{"compound": "Np₂Cu₃Ag₂BiSe₄S₅(010) surface", "space_group": "P2, No. 3", "system": "from the bulk band edges", "method": "ML-DFT (r2SCAN)", "ionization energy [eV]": 5.21}
{"compound": "MoSi₂/Cd₂SeTe(110) Schottky junction", "method": "ML-DFT (r2SCAN)", "energy per unit interface area [J m⁻²]": 1.91}
{"compound": "bilayer MgAc2S4", "method": "ML-r2SCAN+rVV10", "remark": "this method failed a lab check", "interfacial work of separation [J m⁻²]": 0.371}
{"compound": "Ti₂TaIn₂C₂", "space_group": "R3̄m, No. 166", "method": "ML-DFT (r2SCAN)", "compression modulus [GPa]": 139}
{"compound": "Ti in Pd at 400 K", "method": "ML-DFT (r2SCAN)", "segregation free energy at grain boundaries (ΔF_seg) [eV]": -0.04}
{"compound": "Si₀.₆₃Al₀.₃₇O₀.₄₉₅N₀.₈₈ glass", "method": "ML-r2SCAN+rVV10", "remark": "a learned potential made the glass", "mass density [g/cm³]": 2.98}
{"compound": "Al₄GeSiTe₂", "space_group": "P3m1, No. 156", "method": "ML-r2SCAN+rVV10", "E_f [eV per atom]": -0.23}
{"compound": "Fe₇Sn₁₂", "space_group": "P1̄, No. 2", "method": "ML-DFT (r2SCAN)", "predicted band gap Eg [eV]": 0.00}
{"compound": "ZnHfN₂(010) surface", "space_group": "Pmc2₁, No. 26", "method": "an ML model of the study of adsorption in HSE06+D4 (starting from r2SCAN's structures)", "OH adsorption energy (HSE06+D4) [eV]": 0.72}
{"compound": "Ag₄ZnP₁₂(001) surface", "space_group": "P2₁, No. 4", "method": "ML-DFT (r2SCAN)", "ionization energy [eV]": 4.86}
{"compound": "Hf₄Zr₉Sc₉Ta₂", "space_group": "P4/mmm, No. 123", "method": "ML-DFT (r2SCAN)", "Drude plasma frequency [eV]": 2.89}
{"compound": "Hg3CdSe4", "space_group": "Pmn21", "system": "interstitial H", "method": "an ML model of the study of a defect (r2SCAN, against HSE06's band edges)", "remark": "further charges may be stable", "formation energy of the defect with the Fermi level at mid-gap, under growth conditions that favour it [eV]": 0.65}